In place of calculations or measurements, all entries below give a machine-learned model's estimate of what the named method would yield. Some random noise has been added.

When the H_Si–Wᵢ pair in silicon (Si) is treated with estimated DFT-HSE06, the binding energy of the complex (neutral pair from neutral constituents, positive if bound) is about 2.5 eV.
Density functional theory with estimated DFT-HSE06 puts the trapping energy (energy released when the neutral cluster binds one more neutral interstitial) for the Cr interstitial held at a vacancy with two Se on neighbouring lattice sites in α-Ge at about 2.33 eV.
The estimated DFT-HSE06 association energy for neutral defects (energy released on pairing) for the (Pt_Ge–Bi_Ge) defect complex in zinc blende Si₀.₅Ge₀.₅ (chemically ordered alloy) is 1.1 eV.
If estimated DFT-HSE06 is used for the vacancy-centred Sn4V cluster in diamond-cubic Ge (Fd-3m) after capturing one C atom in an interstitial position, the resulting neutral-interstitial binding energy is 4.3 eV.
Estimated DFT-HSE06 | a single BiIn2V defect in Si-I | cluster binding energy (isolated neutral vacancy and dopants minus the neutral cluster) | about 5.2 eV
For the C-Ni pair (Cᵢ–Niᵢ) in Si, the binding energy (positive if they attract) (between neutral defects) expected from estimated DFT-HSE06 is 1.2 eV.
Estimated DFT-HSE06 puts the complex binding energy for neutral defects (energy cost of separating the pair) for H on Ge's site next to interstitial F in zinc-blende SiGe (F-43m, an ordered alloy) at 2.4 eV.
Estimated E_b (isolated defects minus complex) for neutral pair from neutral constituents for Fe_Si–Ag_i in diamond cubic Si (Fd-3m) (estimated DFT-HSE06): 2.6 eV.
Here the binding energy of the complex for neutral defects (energy cost of separating the pair) for substitutional yttrium on the silicon site adjacent to substitutional antimony on the silicon site in zinc-blende SiGe (atomically ordered alloy) is given by estimated DFT-HSE06 as 1.2 eV.
